Surrogate-model predictions

1. h-BN, Li_{B}-Mn_{B}: surrogate DFT-HSE06 (remark: shallow levels aren't counted) (0/−) thermodynamic transition level above the valence band edge 2.36 eV
2. wurtzite GaN in P63mc, Sn_{Ga}-Be_{i}: ML-DFT-HSE06 (remark: shallow levels aren't counted) (3+/+) thermodynamic transition level above the valence band edge 2.64 eV
3. rhombohedral LaAlO3 in R-3c, Sn on Al's site next to interstitial Co: estimated DFT-HSE06 (remark: shallow levels aren't counted) (+/0) thermodynamic transition level above the valence band edge 4.67 eV
4. sphalerite ZnSe, P_{Zn}-Ni_{i}: ML-estimated DFT-HSE06 (remark: shallow levels aren't counted) (+/0) thermodynamic transition level above the valence band edge 1.63 eV
5. ferroelectric orthorhombic HfO2, N_{O}-Sc_{Hf}: estimated DFT-HSE06 (remark: shallow levels aren't counted) (2+/+) thermodynamic transition level above the valence band edge 1.9 eV
6. beta-Si3N4, Sn_{Si}-Zn_{Si}: ML-predicted DFT-HSE06 (remark: shallow levels aren't counted) (−/2−) thermodynamic transition level above the valence band edge 1.6 eV
7. alpha-quartz SiO2 in P3221, N on O's site next to a vacancy of Si: ML-estimated DFT-HSE06 (remark: shallow levels aren't counted) (−/3−) thermodynamic transition level above the valence band edge 5.39 eV
8. zinc-blende AlAs in F-43m, Li on Al's site next to S on As's site: estimated DFT-HSE06 (remark: shallow levels aren't counted) (+/0) thermodynamic transition level above the valence band edge 0.04 eV
9. zinc-blende Si0.5Ge0.5, Ag_{Si}-B_{Ge}, ordered alloy structure: ML-DFT-HSE06 (remark: shallow levels aren't counted) (0/−) thermodynamic transition level above the valence band edge 0.32 eV
10. 2H-MoS2 in P63/mmc, Hf_{Mo}-I_{S}: ML-predicted DFT-HSE06 (remark: shallow levels aren't counted) (0/−) thermodynamic transition level above the valence band edge 0.17 eV
11. 3C-GaP, Mo_{Ga}-Zn_{Ga}: estimated DFT-HSE06 (remark: shallow levels aren't counted) (−/2−) thermodynamic transition level above the valence band edge 2.13 eV
12. zinc-blende GaAs in F-43m, Ge on Ga's site next to Te on As's site: ML-predicted DFT-HSE06 (remark: shallow levels aren't counted) (2+/0) thermodynamic transition level above the valence band edge 1.16 eV
13. bixbyite In2O3, La_{In}-Mg_{In}: surrogate DFT-HSE06 (remark: shallow levels aren't counted) (+/0) thermodynamic transition level above the valence band edge 0.66 eV
14. alpha-Al2O3 in R-3c, Co_{i}-O_{i}: ML-predicted DFT-HSE06 (remark: shallow levels aren't counted) (−/2−) thermodynamic transition level above the valence band edge 7.47 eV
15. ZrSiO4 in I41/amd, Hf_{Si}-Fe_{i}: ML-DFT-HSE06 (remark: shallow levels aren't counted) (0/−) thermodynamic transition level above the valence band edge 6.05 eV
16. beta-Ga2O3 in C2/m, F_{O}-Cu_{i}: surrogate DFT-HSE06 (remark: shallow levels aren't counted) (3+/2+) thermodynamic transition level above the valence band edge 1.46 eV
17. zinc-blende ZnS in F-43m, Ta_{Zn}-K_{i}: estimated DFT-HSE06 (remark: shallow levels aren't counted) (2+/+) thermodynamic transition level above the valence band edge 2.36 eV
18. wurtzite AlN in P63mc, Ga_{N}-Mg_{Al}: estimated DFT-HSE06 (remark: shallow levels aren't counted) (0/−) thermodynamic transition level above the valence band edge 3.17 eV
19. HfSiO4 in I41/amd, Mg on Hf's site next to Si on Hf's site: surrogate DFT-HSE06 (remark: shallow levels aren't counted) (2+/+) thermodynamic transition level above the valence band edge 0.31 eV
20. hexagonal La2O3 in P-3m1, Se_{O}-O_{i}: estimated DFT-HSE06 (remark: shallow levels aren't counted) (0/2−) thermodynamic transition level above the valence band edge 2.49 eV
21. cassiterite (SnO2), C_{O}-Nb_{Sn}: ML-DFT-HSE06 (remark: shallow levels aren't counted) (3+/0) thermodynamic transition level above the valence band edge 2.16 eV
22. 4H-SiC, Ba_{Si}-Pd_{C}: ML-estimated DFT-HSE06 (remark: shallow levels aren't counted) (2+/+) thermodynamic transition level above the valence band edge 0.6 eV
23. ZB InP, In_{i}-Li_{i}: ML-predicted DFT-HSE06 (remark: shallow levels aren't counted) (2+/0) thermodynamic transition level above the valence band edge 1.3 eV
24. rock-salt MgO, Na_{Mg}-Cr_{i}: ML-predicted DFT-HSE06 (remark: shallow levels aren't counted) (0/−) thermodynamic transition level above the valence band edge 5.53 eV